Estimates from a network trained on simulations for real and hypothetical materials (not first-principles results)

ML-r2SCAN+U+rVV10 and HSE06 run on Co(H3VO4)2(H2VO4)2 in #2 finished: εs = 8
ML-r2SCAN+U and HSE06 run on Sr2Ti8V4Hg6O35 in #2 finished: εs = 36
ML-DFT-r2SCAN run on Cs2Co2PtTe6 in #14 finished: εs = 17
ML-r2SCAN and r2SCAN+rVV10 run on DyCuS2 in Pnma finished: εs = 14
ML-PBEsol+U run on CaMnSi2Se6 in C2/c finished: εs = 12
ML-r2SCAN+U and HSE06 run on Na2BiF4 in P21/c finished: εs = 10
ML-r2SCAN and r2SCAN+rVV10 run on AlAgI5Cl2 in #12 finished: εs = 11
ML-DFT-HSE06 run on C10H12INO6S in #1 finished: εs = 4.1
ML-DFT-r2SCAN run on ZnAlNOF6 in #74 finished: εs = 5.9
ML-DFT-r2SCAN run on Zn2NdSbO6 in R3 finished: εs = 19
ML-DFT-r2SCAN run on Ag4CdSi2S7 in Cc finished: εs = 10
ML-r2SCAN+U and HSE06 run on MnIn2CrO6 in #14 finished: εs = 19
ML-r2SCAN+U, with HSE06's ε∞ run on Ra2MnSi2O7 in P-421m finished: εs = 9
ML-DFT-r2SCAN run on Ca2TmSbO6 in #14 finished: εs = 17
ML-PBE0 run on NaScGe2O6 in #26 finished: εs = 10
ML-r2SCAN+U and HSE06 run on cobalt tantalate (CoTa2O6) in #60 finished: εs = 22
ML-r2SCAN+U and HSE06 run on MnTlCoAgF10 in #14 finished: εs = 7
ML-DFT-HSE06 run on CaSi4O9 in #5 finished: εs = 8
ML-r2SCAN0 run on BaSi(PO4)2 in #12 finished: εs = 8
ML-r2SCAN+U run on Sb3CoO7 in Ama2 finished: εs = 18
ML-r2SCAN and r2SCAN+rVV10 run on BiTeF in #160 finished: εs = 41
ML-r2SCAN and r2SCAN+rVV10 run on CdZnSeS in R3m finished: εs = 9
ML-DFT-r2SCAN run on RbSeO2F5 in #9 finished: εs = 5.0
ML-DFT-r2SCAN run on CaMgO2 in Pmmn finished: εs = 22